Output of a DFT surrogate for known or invented materials:

When glassy Y20.3Si16.1Mg5.9O35.7N21.9 is calculated with ML-r2SCAN (remark: a learned potential made the glass), the formation energy is -2.60 eV per atom. When amorphous Te48Nb23Ge21N8 oxide is calculated with ML-r2SCAN+rVV10 (remark: a learned potential made the glass), the formation energy is -1.69 eV per atom. We ran ML-r2SCAN+U+rVV10 on Br4 Hg1 Na1 Rb1 in P2_1, no. 4 and found that its CBM effective mass is 0.55 m0. We ran ML-PBEsol on Au2ZrTe3 in P21/m and found that its bulk resistivity at room temperature is 118 uOhm cm. We ran ML-HSE06 on Cu1 F6 Si1(110) surface in P-1, no. 2 (from the bulk band edges) and found that its ionization energy is 10.49 eV. When P6_3/mmc zinc(0001) on P6_3/mmc tungsten diselenide (0001) is calculated with ML-r2SCAN+rVV10 (remark: this method failed a lab check), the separation work is 0.42 J m-2. We ran ML-r2SCAN on La3 Ni1 O4(02-21) surface in R-3m, no. 166 and found that its surface energy is 0.82 J m-2. We ran ML-r2SCAN+rVV10 on P3_121 barium zincate (10-10) on I-42d copper gallium sulfide (110), fit 2 (remark: this method failed a lab check) and found that its separation work is 1.36 J m-2. When glassy Si20In10.6Zr8.6O36.5N24.3 is calculated with ML-r2SCAN with HSE06's shift (remark: a learned potential made the glass; this method failed a lab check), the estimated optical band gap (Tauc) is 3.52 eV. When the junction between β-AlGaO3 and β-Ga2O3, coherently strained to (010)-oriented β-AlGaO3 is calculated with an ML model of a dielectric-dependent hybrid + SOC (remark: this method failed a lab check), the CBO (β-Ga2O3 relative to β-AlGaO3) is -1.16 eV. When SrCu2Al in P63/mmc is calculated with ML-r2SCAN, the free-carrier plasma frequency is 5.68 eV. We ran ML-r2SCAN on Au3 La2 Mg12 Ni1 Sr4 Zn2 in Amm2, no. 38 and found that its estimated electronic band gap is 0.00 eV. When MgGaBr3 in P-31m is calculated with ML-r2SCAN and r2SCAN+rVV10, the εs is 13.2. We ran ML-r2SCAN on a crystalline Ti3ZrC4 electrode on a-Al2O3 (remark: a learned potential made the glass) and found that its work of separation with slabs frozen at the interface geometry is 1.54 J m-2. When Cd1 F3 Li1 in P6_322, no. 182 is calculated with ML-HSE06, the estimated electronic band gap is 5.90 eV. We ran ML-r2SCAN+U on TlRhO3 in Pnma (remark: without LO-TO splitting) and found that its highest phonon wavenumber at q = 0 (without LO–TO splitting) is 597 cm^-1. When Gd1 Hf1 K1 O4 in Pnma, no. 62 is calculated with ML-r2SCAN, the estimated electronic band gap is 4.23 eV. We ran ML-r2SCAN on C1 Cr1 Ge1 Ta1 in P-3m1, no. 164 and found that its free-carrier plasma frequency is 3.41 eV. When niobium nitride (001) with a Cu3Au(111) overlayer is calculated with ML-r2SCAN+rVV10 (remark: this method failed a lab check), the ideal work of separation (W_sep) is 2.05 J m-2. We ran ML-r2SCAN on Bi1 La6 Si2 in Immm, no. 71 and found that its estimated electronic band gap is 0.00 eV. When an a-Ge0.6Mg0.4O1.6/gallium nitride gate stack is calculated with ML-r2SCAN with hybrid band edges (remark: a learned potential made the glass; this method failed a lab check), the conduction band discontinuity (Ge0.6Mg0.4O1.6 relative to GaN) is 1.20 eV. When ordered Sr0.5Ca0.5F2(112) surface in I4_1/a, no. 88 (from the bulk band edges) is calculated with ML-r2SCAN, the ionization energy is 8.82 eV. We ran ML-r2SCAN+rVV10 on C15H13IN2OS in P-1, no. 2 and found that its CBM effective mass is 6.3 m0. We ran ML-r2SCAN+rVV10 on amorphous Nb17As30Sb13S40 (remark: a learned potential made the glass) and found that its formation energy is -0.35 eV per atom. When O7 Sr1 W2(01-2) surface in P1, no. 1 is calculated with ML-r2SCAN, the ionization energy is 7.36 eV. When C18 Sr1(21-31) surface in P-62m, no. 189 is calculated with ML-RPBE, the DFT-RPBE CO adsorption energy is -1.19 eV. When amorphous Si71Ba21Mg8 oxynitride with 59% N is calculated with ML-r2SCAN+rVV10 (remark: a learned potential made the glass), the formation energy is -1.92 eV per atom. When ordered In0.5Ga0.5As0.25P0.75 in P-1, no. 2 is calculated with ML-r2SCAN+rVV10, the K0 is 75 GPa. We ran ML-r2SCAN on Lu1 Nb7 O19 in P-6c2, no. 188 (at T = 300 K) and found that its lattice thermal conductivity κ_pure of isotopically pure material is 1.59 W m-1 K-1. We ran ML-r2SCAN with HSE06 band edges on ruthenium diboride on O-terminated diamond(110) (remark: this method failed a lab check) and found that its Schottky barrier height for electrons is 3.25 eV. When WCr in Pm-3m is calculated with ML-r2SCAN, the heat of formation is 0.18 eV per atom. When Ni1 O6 Sr2 Tl1 in R3m, no. 160 is calculated with ML-r2SCAN+U, the K0 is 121 GPa.